crystal & symmetry & functional & permittivity at 633 nm (ε2) \\
\hline
NiRh$_{2}$B$_{2}$ & C2/c & ML-r2SCAN meta-GGA & 19.1 \\